Estimated by a model fitted to DFT

- cubic NiAl(110)/cubic ScS(100) interface: estimated r²SCAN+rVV10 work of separation 1.45 J/m²
- Pbcm PbO(100) on I-42d CuBSe2(110): estimated r²SCAN+rVV10 work of separation 0.3 J/m²
- cubic Nb3Sn(110)/tetragonal ZrSiSe(001) interface: estimated r²SCAN+rVV10 work of separation 1.89 J/m²
- rhombohedral CaCO3(0001)/hexagonal Na3As(0001) interface: estimated r²SCAN+rVV10 work of separation 0.76 J/m²
- cubic HoS(100)/tetragonal MoO2(001) interface: estimated r²SCAN+rVV10 work of separation 1.93 J/m²
- I-42d CuGaS2(110) on P21/c Ba2TiO4(10-1): estimated r²SCAN+rVV10 work of separation 1.19 J/m²
- hexagonal YB2(10-11)/cubic YH2(111) interface: estimated r²SCAN+rVV10 work of separation 1.77 J/m²
- tetragonal RuO2(110)/cubic ZrB12(111) interface: estimated r²SCAN+rVV10 work of separation 3.01 J/m²
- cubic Yb(100)/cubic Ta(110) interface: estimated r²SCAN+rVV10 work of separation 2.37 J/m²
- cubic Pt(111)/rhombohedral BiI3(0001) interface: estimated r²SCAN+rVV10 (remark: this method failed a lab check: work of separation) work of separation 0.83 J/m²
- tetragonal Pa(101)/cubic ThN(100) interface: estimated r²SCAN+rVV10 work of separation 3.09 J/m²
- Fm-3m Pb(100) on Pm-3m VTc(111): estimated r²SCAN+rVV10 work of separation 2.68 J/m²
- tetragonal ZnSnSb2(110)/orthorhombic Rb2ZnCl4(010) interface: estimated r²SCAN+rVV10 work of separation 0.32 J/m²
- Fm-3m CoSi2(111) on I4/mmm MoSi2(110): estimated r²SCAN+rVV10 work of separation 3.02 J/m²
- cubic BaNbO3(110)/monoclinic Ca3WO6(001) interface: estimated r²SCAN+rVV10 (remark: this method failed a lab check: work of separation) work of separation 1.73 J/m²
- P4/mbm RbAlF4(001) on P2/c InTaO4(010): estimated r²SCAN+rVV10 work of separation 0.24 J/m²
- P4/mbm V3B2(100) on R-3m Pt2Te3(0001): estimated r²SCAN+rVV10 work of separation 1.93 J/m²
- cubic ZrN(100)/orthorhombic SnS(100) interface: estimated r²SCAN+rVV10 (remark: this method failed a lab check: work of separation) work of separation 0.93 J/m²
- monoclinic TaTe2(20-1)/orthorhombic Ta5B6(010) interface: estimated r²SCAN+rVV10 work of separation 1.13 J/m²
- tetragonal CdSiAs2(101)/orthorhombic ZnCl2(010) interface: estimated r²SCAN+rVV10 work of separation 0.5 J/m²
- cubic CoAl(100)/cubic NaCl(110) interface: estimated r²SCAN+rVV10 (remark: this method failed a lab check: work of separation) work of separation 1.07 J/m²
- hexagonal Hf(0001)/rhombohedral GaBO3(10-14) interface: estimated r²SCAN+rVV10 (remark: this method failed a lab check: work of separation) work of separation 2.75 J/m²
- orthorhombic GdGaO3(001)/cubic LaAlO3(110) interface: estimated r²SCAN+rVV10 work of separation 3.42 J/m²
- cubic PtSn2(110)/cubic KBr(100) interface: estimated r²SCAN+rVV10 (remark: this method failed a lab check: work of separation) work of separation 0.29 J/m²